Calculated results with some random noise added

Hf0.5Zr0.5O2 in hafnia's polar orthorhombic form, with Hf and Zr in alternate (001) planes, first-neighbour pair formed by the Mg-on-Hf substitution and La occupying one Hf site | approximate HSE06 (remark: the host may rearrange around La_Hf–Mg_Hf(+2); the host may rearrange around La_Hf–Mg_Hf(+1)) | location of ε(+2/+1) above the valence band edge 0.39 eV
C [Fd-3m], Mg_C-S_C complex | approximate HSE06 | transition level above valence band (0/-2) 5.46 eV
α-quartz SiO2, arsenic atom occupying a silicon site next to sulfur on the oxygen site | approximate HSE06 | +1/0 ionization level above the VBM 4.21 eV
monoclinic ZrO2 [P21/c], one Ga atom in place of a host Zr atom and the Nb-on-Zr substitution side by side | approximate HSE06 | transition level above valence band (0/-1) 4.3 eV
monoclinic Ga2O3, N_O substitutional defect directly beside an interstitial Ga atom | approximate HSE06 | transition level above valence band (+2/0) 3.88 eV
romarchite (SnO), indium on the tin site paired with a N_O substitution | approximate HSE06 | ε(-1/-2) above the valence band maximum 0.56 eV
rutile GeO2, single O vacancy with a single O vacancy as its nearest neighbour | approximate HSE06 (remark: at or just beyond a band edge in HSE06) | ε(0/-2) above the valence band maximum 3.8 eV
w-AlN, extra, interstitial N atom | approximate HSE06 | +1/0 level, VBM-referenced 2.49 eV
α-GaN, carbon at a nitrogen site paired with a scandium atom occupying a gallium site | approximate HSE06 | position of the 0/-1 level above the VBM 1.47 eV
β-Si3N4, Hf_Si-P_Si complex | approximate HSE06 (remark: some electrons of Hf_Si–P_Si(-5) may be the host's own; Hf_Si–P_Si(-5) may not be converged) | thermodynamic charge transition level (-3/-5) from the valence band 5.5 eV
orthorhombic Si2N2O, Al on Si's site | approximate HSE06 | location of ε(0/-1) above the valence band edge 1 eV
bulk 2H-WSe2, Se vacancy in the first coordination shell of the N-on-Se substitution | approximate HSE06 (remark: N_Se–v_Se(-2) has its parts in two layers) | thermodynamic charge transition level (-1/-2) from the valence band 1.69 eV
cuprite Cu2O, Cl at a site normally held by O immediately neighbouring the Cl-on-O substitution | approximate HSE06 | transition level above valence band (-1/-2) 2.33 eV
monoclinic HfO2, extra Cu atom between lattice sites and Zr on the Hf sublattice on neighbouring sites | approximate HSE06 | thermodynamic charge transition level (+1/-1) from the valence band 4.6 eV
diamond cubic Si [Fd-3m], Se_Si-Te_Si complex | approximate HSE06 | ε(+1/0) referenced to the valence band edge 1.54 eV
rhombohedral LaAlO3 [R-3c], Hf_Al-Sr_La complex | approximate HSE06 | transition level above valence band (+2/+1) -0.04 eV